film of Bi(01$\bar{1}$2) (R$\bar{3}$m) on YInO$_3$(10$\bar{1}$0) (P6$_3$cm) by ML-r²SCAN+rVV10 with HSE06 band edges (remark: this method failed a lab check) -> p-type barrier height 2.78 eV
Pnnm Pd2B(010) on R-3 La4Ti3O12(01-12) by ML-r²SCAN+rVV10 with HSE06 band edges (remark: this method failed a lab check) -> p-type barrier height 2.89 eV
film of Ti(10$\bar{1}$1) (P6$_3$/mmc) on InSb(100) (F$\bar{4}$3m) by ML-r²SCAN+rVV10 with HSE06 band edges (remark: this method failed a lab check) -> p-type barrier height 0.16 eV
I4/m Ti5Se4(110) on P4/nmm LiOH(001) by ML-r²SCAN+rVV10 with HSE06 band edges (remark: this method failed a lab check) -> p-type barrier height 4.45 eV
film of Ni(110) (Fm$\bar{3}$m) on BaZrO$_3$(100) (Pm$\bar{3}$m) by ML-r²SCAN+rVV10 with HSE06 band edges (remark: this method failed a lab check) -> p-type barrier height 3.13 eV
film of Mo$_3$Te$_4$(10$\bar{1}$1) (R$\bar{3}$) on SnO$_2$(110) (P4$_2$/mnm), fit 2 by ML-r²SCAN+rVV10 with HSE06 band edges (remark: this method failed a lab check) -> p-type barrier height 2.99 eV
Pm-3m MgAg(100) on I4/mmm Cs2HgO2(001) by ML-r²SCAN+rVV10 with HSE06 band edges (remark: this method failed a lab check) -> p-type barrier height 1.25 eV
film of HoMg(110) (Pm$\bar{3}$m) on Ta$_2$O$_5$(110) (C2/c), fit 2 by ML-r²SCAN+rVV10 with HSE06 band edges (remark: this method failed a lab check; 4f levels left out) -> p-type barrier height 4.35 eV
Cmcm LaRh(010) on Fm-3m HfO2(111) by ML-r²SCAN+rVV10 with HSE06 band edges (remark: this method failed a lab check) -> p-type barrier height 4.41 eV
film of Cu(100) (Fm$\bar{3}$m) on KNdTe$_2$(0001) (R$\bar{3}$m), fit 2 by ML-r²SCAN+rVV10 with HSE06 band edges (remark: this method failed a lab check; 4f levels left out) -> p-type barrier height -0.15 eV
film of ScPt$_3$(100) (Pm$\bar{3}$m) on AlNbO$_4$(110) (C2/m) by ML-r²SCAN+rVV10 with HSE06 band edges (remark: this method failed a lab check) -> p-type barrier height 3.86 eV
film of Bi(0001) (R$\bar{3}$m) on BaAu$_2$P$_4$(011) (Fddd) by ML-r²SCAN+rVV10 with HSE06 band edges (remark: this method failed a lab check) -> p-type barrier height 0.29 eV